Approximate values: calculated results with some random noise added.

Density functional theory with approximate r²SCAN puts the energy change on moving the impurity from the interior of GaAs to the interior of In0.5Ga0.5P for S in place of As or P at the interface of In0.5Ga0.5P on GaAs(001) (1.56×10¹⁴ per cm²) at about -0.27 eV.
The predicted three-dimensional migration energy for Mn diffusing interstitially in cadmium(II) telluride (q = +2, unpaired electrons: 5) (remark: The lowest form's or the saddle's largest moves, in the smaller cell and then in HSE06, add up to over 0.8 Å, so HSE06's value is less sure), using approximate HSE, is about 0.49 eV.
For Si at the Hf position adjacent to Ti at the Hf position in hafnium dioxide (Pca21), we find the approximate r²SCAN pairing energy (positive if bound) for (Si_Hf–Ti_Hf)[3-] formed from Si_Hf[2-] + Ti_Hf[1-] to be about -0.31 eV.
The approximate r²SCAN prediction for the metastable ε(0/1-) − Ev of Nb on Sn's site next to a vacancy of Sn in rutile SnO2 (P42/mnm) (remark: the host may rearrange around Nb_Sn–v_Sn(0); Nb_Sn–v_Sn can rearrange into a lower defect) is about 1.03 eV.
The approximate r2SCAN with HSE06 band edges prediction for the p-SBH of an AlPb gate on a-ZrO2 (remark: a learned potential made the glass; doubtful) is 4.52 eV.
Our approximate HSE estimate of the three-dimensional migration energy for migration of the P_N–V_N pair in gallium mononitride (q = +1) is about 4.4 eV.
Property: n-SBH; system: PbI2 monolayer contacted by ZrC(100) (remark: this method failed a lab check: a barrier's change between two contacts, against spectra); approximate r2SCAN+rVV10 with HSE06 band edges value: about -0.66 eV.
At the approximate HSE level, the Ec − ε(1+/1-) for As on Ge's site next to a vacancy of O in rutile GeO2 (P42/mnm) is about 0.15 eV.
This section concerns Mg at the Zn position adjacent to the O vacancy in indium gallium zinc oxide (P2/m, chemically ordered alloy), whose ε(2+/0) − Ev in approximate PBE0 is 2.5 eV.
At the approximate r2SCAN+rVV10 with HSE06 band edges level, the electron barrier from the bottom layer into the top layer for a GaSe/ZnPS3 van der Waals heterostructure is 0.0 eV.
Estimated change in the band discontinuities ΔEv and ΔEc (In0.5Al0.5P minus In0.5Ga0.5P) for As in place of P at the interface of In0.5Al0.5P on In0.5Ga0.5P(001) (1.55×10¹⁴ per cm²) (approximate r²SCAN): 0.0 eV.
For a P-on-In antisite adjacent to S at the P position in indium monophosphide, we find the approximate HSE pairing energy (positive if bound) for (P_In–S_P)[1+] formed from P_In[0] + S_P[1+] to be about 0.77 eV.
The pairing energy (positive if bound) for neutral defects that approximate HSE assigns to B at the C position adjacent to the Si vacancy in 4H-carborundum (P63mc) (remark: B_C–v_Si(0) can rearrange into a lower defect; B_C–v_Si can rearrange into a lower defect; v_Si can rearrange into a lower defect) is 1.86 eV.
Turning to a film of Bi3Se4(0001) (R-3m) on CdS(111)A (F-43m) (remark: this method failed a lab check: work of separation), the approximate r2SCAN+rVV10 W_sep amounts to 0.98 J m⁻².
